Machine-learning estimates, not calculations

When La(111) on top of orthorhombic perovskite-type NaTaO3(010) is calculated with surrogate r2SCAN+rVV10 (remark: this method failed a lab check: a work of adhesion's change between two substrates), the interfacial work of separation is 1.2 J m⁻². We ran surrogate r2SCAN+rVV10 on the cubic HfRu(100)/tetragonal SnO2(110) interface (remark: this method failed a lab check: work of separation) and found that its interfacial work of separation is 4.6 J m⁻². We ran surrogate r2SCAN+rVV10 on Al(111) on top of Zr-terminated 211 MAX-type Zr2SnC(0001) (remark: this method has passed no lab check, and failed one on pairs that react) and found that its interfacial work of separation is 3.6 J m⁻². When the hexagonal MoP(10-10)/hexagonal TiSe(10-10) interface is calculated with surrogate r2SCAN+rVV10, the interfacial work of separation is 1.2 J m⁻². We ran surrogate r2SCAN+rVV10 on the B2 ThTe(110)/half-Heusler ThNiSn(110) interface (remark: this method failed a lab check: work of separation) and found that its interfacial work of separation is 2 J m⁻². When the orthorhombic Pd3S(001)/hexagonal Ru2B3(10-12) interface is calculated with surrogate r2SCAN+rVV10, the interfacial work of separation is 3.3 J m⁻². When Cmc21 MoP2(010) on I4/mmm MoSi2(001) is calculated with surrogate r2SCAN+rVV10, the interfacial work of separation is 2 J m⁻². When R-3m RbTmS2(10-14) on R-3m CuCrO2(1-102) is calculated with surrogate r2SCAN+rVV10, the interfacial work of separation is 0.8 J m⁻². We ran surrogate r2SCAN+rVV10 on the hexagonal NbSi2(10-11)/hexagonal Sr(10-10) interface and found that its interfacial work of separation is 2.2 J m⁻². When the hexagonal NiSb(10-10)/cubic LaMg2(111) interface is calculated with surrogate r2SCAN+rVV10, the interfacial work of separation is 2.3 J m⁻². When the orthorhombic BaAg2(011)/tetragonal Nb5Te4(110) interface is calculated with surrogate r2SCAN+rVV10, the interfacial work of separation is 0.9 J m⁻². When the face-centered cubic Al(100)/orthorhombic SiSe2(100) interface is calculated with surrogate r2SCAN+rVV10 (remark: this method failed a lab check: work of separation), the interfacial work of separation is 0.2 J m⁻². We ran surrogate r2SCAN+rVV10 on F-43m GaAs(110) on P63/mmc LaSeF(10-10) and found that its interfacial work of separation is 0.4 J m⁻². We ran surrogate r2SCAN+rVV10 on I4/mcm Ba3TiS5(001) on Pmmm KAuO2(010) and found that its interfacial work of separation is 0.2 J m⁻². We ran surrogate r2SCAN+rVV10 on the hexagonal SrAs(10-10)/orthorhombic Rh2S3(010) interface and found that its interfacial work of separation is 1.8 J m⁻². We ran surrogate r2SCAN+rVV10 on Fm-3m TiN(100) on Fm-3m Pb(100) and found that its interfacial work of separation is 0.8 J m⁻². We ran surrogate r2SCAN+rVV10 on Fm-3m ScSb(100) on P63/mmc MoSe2(0001) (remark: this method failed a lab check: work of separation) and found that its interfacial work of separation is 0.3 J m⁻². We ran surrogate r2SCAN+rVV10 on the body-centered cubic Na(111)/cubic YPd3(111) interface and found that its interfacial work of separation is 1.5 J m⁻². We ran surrogate r2SCAN+rVV10 on P42/mnm IrO2(110) on P63/mmc Li3As(10-10) (remark: this method failed a lab check: work of separation) and found that its interfacial work of separation is 1.9 J m⁻². When the face-centered cubic Au(111)/cubic CuBr(111)A interface is calculated with surrogate r2SCAN+rVV10 (remark: this method failed a lab check: work of separation), the interfacial work of separation is 1.1 J m⁻². When the cubic K2PtCl6(110)/cubic Cu3NbSe4(110) interface is calculated with surrogate r2SCAN+rVV10, the interfacial work of separation is 0.4 J m⁻². We ran surrogate r2SCAN+rVV10 on Immm V3B4(001) on P63/mmc YCuO2(11-22) (remark: this method failed a lab check: work of separation) and found that its interfacial work of separation is 2.3 J m⁻². When the rhombohedral TlErS2(0001)/rhombohedral Fe2O3(0001) interface is calculated with surrogate r2SCAN+rVV10, the interfacial work of separation is 0.4 J m⁻². When the cubic TaN(100)/hexagonal LaGa2(10-12) interface is calculated with surrogate r2SCAN+rVV10, the interfacial work of separation is 1.7 J m⁻².